| Compound | Symmetry | Functional | Result |
|---|---|---|---|
| BeHCl | Cmc2$_{1}$ | ML-r2SCAN+rVV10 | hole mass 1.90 m_e |
| Cs$_{2}$BeSe$_{2}$ | Ibam | ML-r2SCAN+rVV10 | hole mass 1.61 m_e |
| K$_{2}$CdBr$_{4}$ | P2$_{1}$/m | ML-r2SCAN+rVV10 | hole mass 1.68 m_e |
| Na4WSe4S | Fmm2 | an ML model of a calculation of effective masses (r2SCAN on HSE06+D3's structure, without spin-orbit coupling) | mean hole mass 1.36 mₑ |
| ThSiS$_{4}$ | P3m1 | ML-HSE06 with spin-orbit coupling where it matters, averaged at 300 K, over all directions | mean hole mass in HSE06 1.47 mₑ |
| Cu$_{2}$Si$_{2}$O$_{5}$ | P1 | ML-r2SCAN+U | hole mass 8.7 m_e |
| BaSnSb$_{2}$S$_{6}$ | P-1 | ML-r2SCAN+rVV10 | hole mass 1.35 m_e |
| CaLaMnCrO6 | Pc | ML-r2SCAN+U | hole mass 4.6 m_e |
| Ba$_{4}$N$_{2}$HBr | P-1 | ML-r2SCAN | hole mass 4.2 m_e |
| KCaUBr$_{6}$ | P-31c | ML-r2SCAN+U+rVV10 | hole mass 39 m_e |
| FrYTe$_{2}$ | R-3m | ML-r2SCAN+rVV10 | hole mass 0.56 m_e |
| Rb$_{2}$KTlBr$_{4}$ | P1 | ML-r2SCAN+rVV10 | hole mass 3.18 m_e |